Estimated by a model fitted to DFT

estimated HSE06 run on wurtzite GaN (P63mc), Ba on Ga's site next to interstitial Mn finished: pair binding energy for Ba_{Ga}^0 + Mn_{i}^2+ ⇌ (Ba_{Ga}–Mn_{i})^2+ (positive means attraction) = 1.62 eV
ML-predicted HSE06 run on HfZrO4 (#7), nitrogen incorporated on the oxygen sublattice paired with titanium incorporated on the zirconium sublattice, ordered arrangement of the alloy atoms finished: pair binding energy for Fermi level in the middle of the gap (positive means attraction) = 0.21 eV
ML-HSE06 run on cubic BAs, antisite boron on the arsenic sublattice paired with interstitial nitrogen finished: pair binding energy for B_{As}^- + N_{i}^0 ⇌ (B_{As}–N_{i})^- (positive means attraction) = 2.48 eV
ML-predicted HSE06 run on cubic In2O3, carbon incorporated on the indium sublattice paired with phosphorus incorporated on the oxygen sublattice finished: pair binding energy for C_{In}^+ + P_{O}^+ ⇌ (C_{In}–P_{O})^2+ (positive means attraction) = 2.41 eV
ML-predicted HSE06 run on CuAu-I ordered InGaAs2 (#115), boron incorporated on the gallium sublattice paired with antisite gallium on the indium sublattice, ordered arrangement of the alloy atoms finished: pair binding energy for B_{Ga}^0 + Ga_{In}^0 ⇌ (B_{Ga}–Ga_{In})^0 (positive means attraction) = -0.04 eV
surrogate HSE06 run on β-Ga2O3, arsenic incorporated on the oxygen sublattice paired with indium incorporated on the gallium sublattice finished: pair binding energy for As_{O}^0 + In_{Ga}^0 ⇌ (As_{O}–In_{Ga})^0 (positive means attraction) = -0.05 eV
surrogate HSE06 run on zincblende SiGe, beryllium incorporated on the silicon sublattice paired with interstitial fluorine, ordered arrangement of the alloy atoms finished: pair binding energy for neutral pair from neutral constituents (positive means attraction) = 1.88 eV
surrogate HSE06 run on wurtzite ZnO, titanium incorporated on the zinc sublattice paired with zirconium incorporated on the zinc sublattice finished: pair binding energy for Ti_{Zn}^2+ + Zr_{Zn}^2+ ⇌ (Ti_{Zn}–Zr_{Zn})^4+ (positive means attraction) = -1.64 eV
ML-predicted HSE06 run on diamond cubic Si (Fd-3m), Ag on Si's site next to interstitial N finished: pair binding energy for Fermi level in the middle of the gap (positive means attraction) = 1.45 eV
ML-estimated HSE06 run on wurtzite AlN, arsenic incorporated on the nitrogen sublattice paired with germanium incorporated on the aluminum sublattice finished: pair binding energy for Fermi level at the conduction band minimum (positive means attraction) = 0.9 eV
ML-HSE06 run on 3C-SiC (F-43m), Be on C's site next to Ge on Si's site finished: pair binding energy for Be_{C}^0 + Ge_{Si}^0 ⇌ (Be_{C}–Ge_{Si})^0 (positive means attraction) = 0.42 eV
ML-estimated HSE06 run on tungstenite (WS2) (#194), boron incorporated on the tungsten sublattice paired with interstitial beryllium finished: pair binding energy for neutral pair from neutral constituents (positive means attraction) = 3.84 eV